Estimated by a model fitted to DFT

{"formula": "calcium(110)/titanium(10-11) stack", "xc": "surrogate r²SCAN+rVV10", "work of separation [J/m²]": 1.75}
{"formula": "yttrium sesquicarbide (110)/zirconium trialuminide (001) stack", "xc": "surrogate r²SCAN+rVV10", "work of separation [J/m²]": 2.28}
{"formula": "Hf5Al3N(0001)/diiron boride (101) stack", "xc": "surrogate r²SCAN+rVV10", "work of separation [J/m²]": 4.04}
{"formula": "titanium trialuminide (112)/lanthanum tantalate (100) stack", "xc": "surrogate r²SCAN+rVV10", "remark": "this method failed a lab check: work of separation", "work of separation [J/m²]": 1}
{"formula": "Im-3m Cs(100) on Fd-3m LuIr2(100)", "xc": "surrogate r²SCAN+rVV10", "work of separation [J/m²]": 1.33}
{"formula": "P63/mmc Ru(10-10) on F-43m LiZnP(110)", "xc": "surrogate r²SCAN+rVV10", "remark": "this method failed a lab check: work of separation", "work of separation [J/m²]": 2.73}
{"formula": "TiRe(111)/PdCu3(100) stack", "xc": "surrogate r²SCAN+rVV10", "work of separation [J/m²]": 4.01}
{"formula": "P4/mmm NbRu(111) on P6/mmm ZrB2(10-11)", "xc": "surrogate r²SCAN+rVV10", "work of separation [J/m²]": 4.09}
{"formula": "strontium(0001)/HoTl(100) stack", "xc": "surrogate r²SCAN+rVV10", "work of separation [J/m²]": 1.68}
{"formula": "Ba4As2O(001)/rubidium chloride (100) stack", "xc": "surrogate r²SCAN+rVV10", "work of separation [J/m²]": 0.33}
{"formula": "palladium silicide (11-21)/ruthenium(0001) stack", "xc": "surrogate r²SCAN+rVV10", "work of separation [J/m²]": 4.21}
{"formula": "Pm-3m YPd3(100) on P6/mmm ZrB2(10-11)", "xc": "surrogate r²SCAN+rVV10", "work of separation [J/m²]": 3.7}
{"formula": "AuZn(110)/LiPd(10-11) stack", "xc": "surrogate r²SCAN+rVV10", "work of separation [J/m²]": 2.34}
{"formula": "molybdenum phosphide (10-10)/CuNbO3(110) stack", "xc": "surrogate r²SCAN+rVV10", "remark": "this method failed a lab check: work of separation", "work of separation [J/m²]": 1.2}
{"formula": "actinium(100)/scandium fluoride (110) stack", "xc": "surrogate r²SCAN+rVV10", "remark": "this method failed a lab check: work of separation", "work of separation [J/m²]": 0.78}
{"formula": "Hf3AlN(001)/pentatungsten trisilicide (101) stack", "xc": "surrogate r²SCAN+rVV10", "work of separation [J/m²]": 4.37}
{"formula": "rhodium(III) sulfide (100)/zinc gallate (100) stack", "xc": "surrogate r²SCAN+rVV10", "work of separation [J/m²]": 1.44}
{"formula": "Fm-3m InTe(100) on Fd-3m YRh2(100)", "xc": "surrogate r²SCAN+rVV10", "work of separation [J/m²]": 2.28}
{"formula": "P63/mmc Ti3AlC2(0001) on Pm-3m PdCu3(111)", "xc": "surrogate r²SCAN+rVV10", "work of separation [J/m²]": 4.38}
{"formula": "pentatungsten trisilicide (100)/KHoS2(0001) stack", "xc": "surrogate r²SCAN+rVV10", "remark": "this method failed a lab check: work of separation", "work of separation [J/m²]": 0.4}
{"formula": "LiAlGe(110)/rubidium auride (110) stack", "xc": "surrogate r²SCAN+rVV10", "work of separation [J/m²]": 0.93}
{"formula": "cubic cadmium sulfide (110)/zinc indium telluride (001) stack", "xc": "surrogate r²SCAN+rVV10", "work of separation [J/m²]": 0.48}
{"formula": "indium antimonide (111)A/barium tritelluride (100) stack", "xc": "surrogate r²SCAN+rVV10", "work of separation [J/m²]": 0.87}
{"formula": "film of rhenium(0001) on indium oxide (01−12) (corundum type)", "xc": "surrogate r²SCAN+rVV10", "remark": "this method failed a lab check: a work of adhesion's change between two substrates", "work of separation [J/m²]": 2.24}
{"formula": "film of sodium(110) on hafnium oxide (100) (polar orthorhombic hafnia type)", "xc": "surrogate r²SCAN+rVV10", "remark": "this method failed a lab check: a work of adhesion's change between two substrates", "work of separation [J/m²]": 0.9}
{"formula": "Nb2B3(010)/iridium oxide (100) stack", "xc": "surrogate r²SCAN+rVV10", "work of separation [J/m²]": 5.02}
{"formula": "Zr2InN(0001)/ditantalum boride (211) stack", "xc": "surrogate r²SCAN+rVV10", "work of separation [J/m²]": 4.6}
{"formula": "platinum manganese (101)/Co2FeAl(100) stack", "xc": "surrogate r²SCAN+rVV10", "work of separation [J/m²]": 3.94}
{"formula": "TaNi2(110)/silicon ditelluride (0001) stack", "xc": "surrogate r²SCAN+rVV10", "work of separation [J/m²]": 2.45}
{"formula": "molybdenum phosphide (10-10)/KPrS2(0001) stack", "xc": "surrogate r²SCAN+rVV10", "remark": "this method failed a lab check: work of separation", "work of separation [J/m²]": 0.42}
{"formula": "diiridium phosphide (111)/titanium diantimonide (101) stack", "xc": "surrogate r²SCAN+rVV10", "work of separation [J/m²]": 2.7}
{"formula": "trinickel phosphide (110)/KPrS2(10-14) stack", "xc": "surrogate r²SCAN+rVV10", "remark": "this method failed a lab check: work of separation", "work of separation [J/m²]": 0.98}